Si0.61P0.19Na0.1Ba0.1O1.845 glass by ML-r²SCAN (remark: a learned potential made the glass) => static dielectric constant 5.4
Al26Ga21Se45Te8 glass by ML-r²SCAN (remark: a learned potential made the glass) => static dielectric constant 11
Ta0.71Si0.29O2.355 glass by ML-r²SCAN (remark: a learned potential made the glass) => static dielectric constant 12
Hf0.63Al0.37OxNy glass (N/(N+O) = 0.17) by ML-r²SCAN (remark: a learned potential made the glass) => static dielectric constant 17
Y0.35Zr0.24Hf0.22Al0.19O1.73 glass by ML-r²SCAN (remark: a learned potential made the glass) => static dielectric constant 19
Mg0.69Al0.26Hf0.05O1.18 glass by ML-r²SCAN (remark: a learned potential made the glass) => static dielectric constant 10
amorphous Si52C38O10 at 2.821 g/cm³ by ML-r²SCAN (remark: a learned potential made the glass) => static dielectric constant 13
Si0.64Ba0.2Ge0.16O1.8 glass by ML-r²SCAN (remark: a learned potential made the glass) => static dielectric constant 6.7
amorphous Ge30As23Se33Te14 by ML-r²SCAN (remark: a learned potential made the glass) => static dielectric constant 15
Ge13In43Se11Te33 glass by ML-r²SCAN (remark: a learned potential made the glass) => static dielectric constant 27
Ta0.62Ti0.32Te0.06O2.31 glass by ML-r²SCAN (remark: a learned potential made the glass) => static dielectric constant 22
As15S28Se57 glass by ML-r²SCAN (remark: a learned potential made the glass) => static dielectric constant 8
Zr0.75Al0.25O1.875 glass by ML-r²SCAN (remark: a learned potential made the glass) => static dielectric constant 20
amorphous Ge25Ga21Te54 by ML-r²SCAN (remark: a learned potential made the glass) => static dielectric constant 20
Al0.67Hf0.28La0.05O1.64 glass by ML-r²SCAN (remark: a learned potential made the glass) => static dielectric constant 12
Ba0.55Si0.35B0.1O1.4 glass by ML-r²SCAN (remark: a learned potential made the glass) => static dielectric constant 11
amorphous Bi63Nb23Ti8Al6 oxide by ML-r²SCAN (remark: a learned potential made the glass) => static dielectric constant 28
Ge16S22Te62 glass by ML-r²SCAN (remark: a learned potential made the glass) => static dielectric constant 22
B0.61Si0.39OxNy glass (N/(N+O) = 0.09) by ML-r²SCAN (remark: a learned potential made the glass) => static dielectric constant 3.8
Zr0.43Nb0.26Si0.22Lu0.09OxNy glass (N/(N+O) = 0.13) by ML-r²SCAN (remark: a learned potential made the glass) => static dielectric constant 19
La0.44Nb0.37Al0.11Si0.08O1.91 glass by ML-r²SCAN (remark: a learned potential made the glass) => static dielectric constant 20
amorphous Hf93Zr7 oxynitride with 6% N by ML-r²SCAN (remark: a learned potential made the glass) => static dielectric constant 20
amorphous Te86Mo14 oxide by ML-r²SCAN (remark: a learned potential made the glass) => static dielectric constant 26
amorphous Si72Al28 oxynitride with 39% N by ML-r²SCAN (remark: a learned potential made the glass) => static dielectric constant 6.8